H28I6Li21O3 in P1
functional: ML-r2SCAN+rVV10
n-type DOS effective mass: 2.8 m0